Machine-learning estimates, not calculations

crystal; theory; remark; W_sep [J m-2]
CuSbS₂ (001) with a VTc (100) overlayer; ML-r2SCAN+rVV10; this method failed a lab check: work of separation; 3.57
AgAlO₂ (101̄0) with a Ga₄GeO₈ (001) overlayer; ML-r2SCAN+rVV10; -; 1.09
Th₃P₄ (110) with a ThSe (100) overlayer; ML-r2SCAN+rVV10; this method failed a lab check: work of separation; 1.45
ZrMo₂ (100) with a HfIr₃ (110) overlayer; ML-r2SCAN+rVV10; -; 5.93
Fm-3m Ag(111) on Pnma Ir3Si4(100); ML-r2SCAN+rVV10; -; 2.19
La₂O₂Se (011̄1) with a Ca₄Sb₂O (001) overlayer; ML-r2SCAN+rVV10; -; 0.54
BiTaO₄ (110) with a TaGe₂ (101̄0) overlayer; ML-r2SCAN+rVV10; this method failed a lab check: work of separation; 1.95
HfGeO₄ (001) with a cubic GeTe (100) overlayer; ML-r2SCAN+rVV10; -; 0.26
I41/amd LuPO4(100) on P2/c ZnWO4(110); ML-r2SCAN+rVV10; -; 0.84
Ru (101̄1) with a PdCoO₂ (011̄2) overlayer; ML-r2SCAN+rVV10; -; 3.32
Fm-3m Co2MnAl(110) on R-3m BaGeF6(11-20); ML-r2SCAN+rVV10; this method failed a lab check: work of separation; 0.57
P6/mmm ZrB2(10-11) on Fm-3m YH2(111); ML-r2SCAN+rVV10; -; 2.03